Machine-learning estimates, not calculations

Compound; Theory; Remark; Work of separation [J/m²]
hexagonal NbSi2(0001) on a fcc Pt(111) substrate; estimated r2SCAN+rVV10; -; 5.28
I4/mmm In(101) on P63/mmc Na3Sb(0001); estimated r2SCAN+rVV10; this method failed a lab check: work of separation; 0.74
hexagonal Ta4AlC3(0001) on a cubic Li2S(111) substrate; estimated r2SCAN+rVV10; this method failed a lab check: work of separation; 0.76
cubic K2SiF6(110) on a monoclinic Bi2In4S9(001) substrate; estimated r2SCAN+rVV10; -; 0.3